Neural-network predictions for real and hypothetical materials (not calculations)

LiScMnBr₃Cl₃ [P6̄2m] by ML-r²SCAN+U shifted to the HSE06 gap => photon energy at which the direct absorption coefficient reaches 10 μm⁻¹ 4.54 eV
Cd2(AsO4)F [C2/c] by ML-r²SCAN shifted to the HSE06 gap => photon energy at which the direct absorption coefficient reaches 10 μm⁻¹ 5.28 eV
CdTaO₃ [C2/m] by ML-r²SCAN shifted to the HSE06 gap => photon energy at which the direct absorption coefficient reaches 10 μm⁻¹ 3.47 eV
FeSeS [P2₁/c] by ML-r²SCAN shifted to the HSE06 gap => photon energy at which the direct absorption coefficient reaches 10 μm⁻¹ 2.45 eV
BaPbAlF₆ [P3̄1c] by ML-r²SCAN+U shifted to the HSE06 gap => photon energy at which the direct absorption coefficient reaches 10 μm⁻¹ 5.06 eV
Sr₃Po₂Br₂ [R3̄m] by ML-r²SCAN+rVV10 shifted to the HSE06 gap => photon energy at which the direct absorption coefficient reaches 10 μm⁻¹ 3.33 eV
NaMgSiO3(OH) [P212121] by ML-r²SCAN shifted to the HSE06 gap => photon energy at which the direct absorption coefficient reaches 10 μm⁻¹ 8.02 eV
AgGaSiSe₄ [I4̄] by ML-r²SCAN+rVV10 shifted to the HSE06 gap => photon energy at which the direct absorption coefficient reaches 10 μm⁻¹ 3.40 eV
C₁₃H₂₁SbO₂ [P1̄] by ML-r²SCAN+rVV10 shifted to the HSE06 gap => photon energy at which the direct absorption coefficient reaches 10 μm⁻¹ 4.71 eV
K₇Ba₂MgP₅ [I4/m] by ML-r²SCAN+rVV10 shifted to the HSE06 gap => photon energy at which the direct absorption coefficient reaches 10 μm⁻¹ 1.96 eV
C₁₀H₉SbO₆Zn [P1̄] by ML-r²SCAN+rVV10 shifted to the HSE06 gap => photon energy at which the direct absorption coefficient reaches 10 μm⁻¹ 4.64 eV
RaUO₄ [Pbcm] by ML-r²SCAN shifted to the HSE06 gap => photon energy at which the direct absorption coefficient reaches 10 μm⁻¹ 4.72 eV
La₂NiTeO₆ [Fm3̄m] by ML-r²SCAN+U shifted to the HSE06 gap => photon energy at which the direct absorption coefficient reaches 10 μm⁻¹ 3.58 eV
SrZnCdBiO [P-1] by ML-r²SCAN+rVV10 shifted to the HSE06 gap => photon energy at which the direct absorption coefficient reaches 10 μm⁻¹ 1.51 eV
Na₄CeAc₃S₈ [R3̄m] by ML-r²SCAN+rVV10 shifted to the HSE06 gap => photon energy at which the direct absorption coefficient reaches 10 μm⁻¹ 5.76 eV
TlPb2(PO4)3 [P42/mcm] by ML-r²SCAN shifted to the HSE06 gap => photon energy at which the direct absorption coefficient reaches 10 μm⁻¹ 3.98 eV